Machine-learning estimates for materials that may not exist (not calculations)

crystal, space group, functional, vacuum work function [eV]
(031)-oriented Be6In2Se surface, "Immm, No. 71", ML-r2SCAN meta-GGA, 4.30